These calculated values have been blurred a little, so none is exact

formula  case  method  thermodynamic charge transition level (0/-1) from the valence band [eV]
monoclinic HfO2  first-neighbour pair formed by the Mg_Hf substitutional defect and a single O vacancy  approximate HSE06  4.08